Learned estimates of DFT results for materials that may not exist

| Crystal | Space group | Method | Average electron effective mass [m_0] |
|---|---|---|---|
| nickel rhodium oxide (Ni9RhO20) | P-1 | ML-r2SCAN+U+rVV10 | 5 |